Compound  Symmetry  System  Functional  Remark  Result
Na4Cu2W2Se8S  P-42m  -  ML-r2SCAN and r2SCAN+rVV10  -  static dielectric constant 5.32
ZrK2Rb2Po4  No. 112  -  ML-r²SCAN  -  hole mass 1.88 m_e
(010)-oriented Ag6Ti5Ca surface  No. 65  -  ML-r²SCAN  -  adsorption energy of NH3 by r2SCAN -0.97 eV
InAs0.625P0.375/In0.875Ga0.125As0.3125P0.6875, pseudomorphic on In0.8125Al0.1875As(001)  -  -  ML-HSE06+SOC  this method failed a lab check  electron barrier from the first layer into the second 0.14 eV
(141)-oriented MgNa2O2 surface  No. 72  from the bulk band edges  ML-r2SCAN+rVV10  -  ionization energy 3.90 eV
LiCa2La2NbO10  P4/n  -  ML-HSEsol  -  predicted band gap 4.37 eV
(110)-oriented Nb2Rh3 surface  No. 139  -  ML-r²SCAN  -  work function 4.55 eV
amorphous As96La4 oxynitride with 10% N  -  -  ML-r²SCAN  a learned potential made the glass  formation energy -1.72 eV/atom
(010)-oriented CaAsO3 surface  No. 63  -  ML-r²SCAN  -  surface energy 0.37 J/m²
Zn(0001) on BaO(110) (rock salt structure)  -  -  ML-r2SCAN+rVV10 with HSE06 band edges  -  electron barrier 0.63 eV
Zn3Hf2Ca  No. 224  -  ML-r²SCAN  -  bulk modulus 83 GPa
Co20CrGe2C6  No. 225  -  ML-r²SCAN  -  bulk modulus 244 GPa
(10-10)-oriented aluminium phosphide surface  No. 186  -  an ML model of the study of adsorption in HSE06 (starting from r2SCAN's structures)  -  adsorption energy of NH3 by HSE06 -1.20 eV
Zn3Cr in contact with alumina  -  -  ML-r²SCAN  a learned potential made the glass; this method failed a lab check  effective work function 3.84 eV
GeScTiOxNy glass (Ge:Sc:Ti = 45:33:22, O:N = 65:35)  -  -  ML-r²SCAN  a learned potential made the glass  predicted gap with tail states 2.42 eV
ZnMg3O4  No. 8  Mg-on-Zn antisite (Mg(Zn))  ML-r2SCAN+rVV10 with HSE06 band edges  further charges may be stable  transition level above valence band (+1/0) 0.42 eV